# Machine-learning estimates (not simulated directly)

| formula | symmetry | case | functional | remark | result |
|---|---|---|---|---|---|
| MgS/Al0.875Ga0.125As0.625P0.375 on GaAs(001) | - | - | ML-HSE06 with spin–orbit coupling | this method failed a lab check | electron barrier from the first layer into the second -0.4 eV |
| ZrPd3/c-BN(110) Schottky contact | - | - | ML-r²SCAN | - | interface energy 3.8 J/m² |
| amorphous Al56Zr33Cu7Y4 oxide | - | - | ML-r²SCAN with HSE06's shift | a learned potential made the glass; this method failed a lab check | estimated Tauc gap 5.0 eV |
| CaMnF6 | R-3 | - | ML-r²SCAN | - | electronic permittivity 2.4 |
| Ge0.875Sn0.125/Si0.875Ge0.125 on GaAs(110) | - | - | ML-HSE06 with spin–orbit coupling | this method failed a lab check | hole barrier from the first layer into the second 0.8 eV |
| Ag3BiTe4 | P-1 | (1-10) face | ML-r²SCAN | - | ionization potential 4.9 eV |
| glassy 72.3MgO·23GeO2·4.7Sc2O3 | - | - | ML-r²SCAN | a learned potential made the glass | formation energy -2.7 eV/atom |
| Mo3ReAsTe7 | C2/c | substitutional Co on the Re site | ML-HSE06 | further charges may be stable | transition level above valence band (0/-1) 0.4 eV |